Surrogate-model predictions

{"formula": "Hf2Si(001) [I4/mcm] grown on BaHI(001) [P4/nmm]", "xc": "ML-r2SCAN+rVV10", "remark": "this method failed a lab check: work of separation", "work of separation [J/m²]": 0.74}
{"formula": "Co2MnGe(100) [Fm-3m] grown on YIr2(100) [Fd-3m]", "xc": "ML-r2SCAN+rVV10", "work of separation [J/m²]": 4.02}
{"formula": "BiGaO3(001) [Pcca] grown on La2Zr2O7(110) [Fd-3m]", "xc": "ML-r2SCAN+rVV10", "work of separation [J/m²]": 0.79}
{"formula": "Fe(100) [Im-3m] grown on PbS(110) [Fm-3m]", "xc": "ML-r2SCAN+rVV10", "remark": "this method failed a lab check: work of separation", "work of separation [J/m²]": 1.88}
{"formula": "P6222 NbGe2(0001) on Pm-3m NdB6(111)", "xc": "ML-r2SCAN+rVV10", "work of separation [J/m²]": 2.2}
{"formula": "CdSe(110) [F-43m] grown on RbLaS2(0001) [R-3m]", "xc": "ML-r2SCAN+rVV10", "work of separation [J/m²]": 0.21}
{"formula": "Be(10-11) [P6_3/mmc] grown on LiGa(110) [Fd-3m]", "xc": "ML-r2SCAN+rVV10", "work of separation [J/m²]": 1.82}
{"formula": "Ac2O3(0001) [P-3m1] grown on BaTiO3(100) [P4mm]", "xc": "ML-r2SCAN+rVV10", "work of separation [J/m²]": 1.69}
{"formula": "Na(110) on O-ended PtCoO2(01−11) (delafossite structure)", "xc": "ML-r2SCAN+rVV10", "remark": "this method has passed no lab check, and failed one on pairs that react", "work of separation [J/m²]": 1.83}
{"formula": "Ni3B(001) [Pnma] grown on Cr3C(010) [Pnma]", "xc": "ML-r2SCAN+rVV10", "work of separation [J/m²]": 5.61}
{"formula": "W5Si3(101) [I4/mcm] grown on RhF3(01-12) [R-3c]", "xc": "ML-r2SCAN+rVV10", "remark": "this method failed a lab check: work of separation", "work of separation [J/m²]": 3.04}
{"formula": "C2/m Ni3Sn4(100) on Cmcm LaRh(010)", "xc": "ML-r2SCAN+rVV10", "work of separation [J/m²]": 2.22}